Task: estimate the ML-r²SCAN with hybrid band edges result for the amorphous Ho0.8Ga0.2O1.5/4H-SiC insulator-semiconductor interface (remark: a learned potential made the glass; this method failed a lab check; 4f levels left out).
Answer: electron barrier -0.14 eV

Q: What does ML-r²SCAN with hybrid band edges give for the amorphous Sc2O3/GaAs insulator-semiconductor interface (remark: a learned potential made the glass; this method failed a lab check)?
A: The electron barrier is 1.92 eV.

Q: What does ML-r²SCAN with hybrid band edges give for the amorphous Zr0.3Ge0.7O2/ML WS2 insulator-semiconductor interface (remark: a learned potential made the glass; this method failed a lab check)?
A: The electron barrier is 0.75 eV.

Task: estimate the ML-r²SCAN with hybrid band edges result for amorphous Ge0.6Mg0.4O1.6 on GaN (remark: a learned potential made the glass; this method failed a lab check).
Answer: electron barrier 1.20 eV

Q: What does ML-r²SCAN with hybrid band edges give for amorphous Y0.7Ti0.3O1.41N0.16 on GaN (remark: a learned potential made the glass; this method failed a lab check)?
A: The electron barrier is 1.20 eV.

Q: What does ML-r²SCAN with hybrid band edges give for the amorphous Tm2O3/ML WSe2 insulator-semiconductor interface (remark: a learned potential made the glass; this method failed a lab check; 4f levels left out)?
A: The electron barrier is 2.48 eV.

Task: estimate the ML-r²SCAN with hybrid band edges result for the amorphous Lu2Ca2O5/Ge7Sn insulator-semiconductor interface (remark: a learned potential made the glass; this method failed a lab check).
Answer: electron barrier 2.90 eV

Q: What does ML-r²SCAN with hybrid band edges give for the amorphous La0.9Al0.1O1.09N0.27/4H-SiC insulator-semiconductor interface (remark: a learned potential made the glass; this method failed a lab check)?
A: The electron barrier is -0.07 eV.

Task: estimate the ML-r²SCAN with hybrid band edges result for the amorphous P0.7Ta0.3O2.5/ML WS2 insulator-semiconductor interface (remark: a learned potential made the glass; this method failed a lab check).
Answer: electron barrier 0.98 eV

Q: What does ML-r²SCAN with hybrid band edges give for amorphous Ta0.8Zr0.2S2.4 on 4H-SiC (remark: a learned potential made the glass; this method failed a lab check)?
A: The electron barrier is 0.32 eV.

Q: What does ML-r²SCAN with hybrid band edges give for the amorphous HfN0.19O1.71/InAs insulator-semiconductor interface (remark: a learned potential made the glass; this method failed a lab check)?
A: The electron barrier is 3.14 eV.

Q: What does ML-r²SCAN with hybrid band edges give for amorphous La1O1.09N0.27 on SiGe3 (remark: a learned potential made the glass; this method failed a lab check)?
A: The electron barrier is 1.47 eV.

Q: What does ML-r²SCAN with hybrid band edges give for the amorphous Ca0.6Si0.4O1.2N0.13/GaN insulator-semiconductor interface (remark: a learned potential made the glass; this method failed a lab check)?
A: The electron barrier is 2.22 eV.

Task: estimate the ML-r²SCAN with hybrid band edges result for the amorphous MgN0.1O0.86/Si3Ge insulator-semiconductor interface (remark: a learned potential made the glass; this method failed a lab check).
Answer: electron barrier 1.13 eV

Task: estimate the ML-r²SCAN with hybrid band edges result for the amorphous Ti0.1Hf0.9O2/GaN insulator-semiconductor interface (remark: a learned potential made the glass; this method failed a lab check).
Answer: electron barrier 1.55 eV

Task: estimate the ML-r²SCAN with hybrid band edges result for the amorphous Mg0.8Dy0.2O1.1/Si insulator-semiconductor interface (remark: a learned potential made the glass; this method failed a lab check; 4f levels left out).
Answer: electron barrier 1.46 eV

Q: What does ML-r²SCAN with hybrid band edges give for the amorphous Bi2O3/3C-SiC insulator-semiconductor interface (remark: a learned potential made the glass; this method failed a lab check)?
A: The electron barrier is 0.49 eV.

Q: What does ML-r²SCAN with hybrid band edges give for the amorphous Zn0.6Ti0.4O1.4/Si insulator-semiconductor interface (remark: a learned potential made the glass; this method failed a lab check)?
A: The electron barrier is 0.48 eV.

Q: What does ML-r²SCAN with hybrid band edges give for amorphous Si0.6Ge0.4O1.6 on GaN (remark: a learned potential made the glass; this method failed a lab check)?
A: The electron barrier is 2.58 eV.

Q: What does ML-r²SCAN with hybrid band edges give for the amorphous Al0.8Zn0.2O1.4/GaAs insulator-semiconductor interface (remark: a learned potential made the glass; this method failed a lab check)?
A: The electron barrier is 1.59 eV.

Task: estimate the ML-r²SCAN with hybrid band edges result for the amorphous Zr2Ga2O7/4H-SiC insulator-semiconductor interface (remark: a learned potential made the glass; this method failed a lab check).
Answer: electron barrier 0.22 eV

Task: estimate the ML-r²SCAN with hybrid band edges result for the amorphous Ga0.6Sr0.4O1.3/Si insulator-semiconductor interface (remark: a learned potential made the glass; this method failed a lab check).
Answer: electron barrier 0.42 eV

Q: What does ML-r²SCAN with hybrid band edges give for the amorphous B2Ba2O5/GaN insulator-semiconductor interface (remark: a learned potential made the glass; this method failed a lab check)?
A: The electron barrier is 2.01 eV.

Task: estimate the ML-r²SCAN with hybrid band edges result for the amorphous Nb0.8Mg0.2O2.2/ML WS2 insulator-semiconductor interface (remark: a learned potential made the glass; this method failed a lab check).
Answer: electron barrier 0.29 eV

Task: estimate the ML-r²SCAN with hybrid band edges result for amorphous Al0.6Ga0.4O1.5 on InGaSb2 (remark: a learned potential made the glass; this method failed a lab check).
Answer: electron barrier 1.91 eV

Q: What does ML-r²SCAN with hybrid band edges give for the amorphous Ti0.6Ta0.4O2.2/4H-SiC insulator-semiconductor interface (remark: a learned potential made the glass; this method failed a lab check)?
A: The electron barrier is -0.11 eV.

Q: What does ML-r²SCAN with hybrid band edges give for the amorphous Ca0.9Zr0.1O1.1/4H-SiC insulator-semiconductor interface (remark: a learned potential made the glass; this method failed a lab check)?
A: The electron barrier is -0.54 eV.

Q: What does ML-r²SCAN with hybrid band edges give for the amorphous Ga0.6Si0.4O1.7/GaAs insulator-semiconductor interface (remark: a learned potential made the glass; this method failed a lab check)?
A: The electron barrier is 1.09 eV.

Task: estimate the ML-r²SCAN with hybrid band edges result for amorphous Ge0.9Al0.1O1.95 on Ge7Sn (remark: a learned potential made the glass; this method failed a lab check).
Answer: electron barrier 1.84 eV

Task: estimate the ML-r²SCAN with hybrid band edges result for the amorphous Nb0.7Ta0.3O2.5/GaN insulator-semiconductor interface (remark: a learned potential made the glass; this method failed a lab check).
Answer: electron barrier 0.82 eV

Task: estimate the ML-r²SCAN with hybrid band edges result for amorphous Hf0.6Ga0.4O1.1N0.47 on GaN (remark: a learned potential made the glass; this method failed a lab check).
Answer: electron barrier 1.08 eV

Task: estimate the ML-r²SCAN with hybrid band edges result for the amorphous Al0.8Hf0.2O1.6/3C-SiC insulator-semiconductor interface (remark: a learned potential made the glass; this method failed a lab check).
Answer: electron barrier 2.54 eV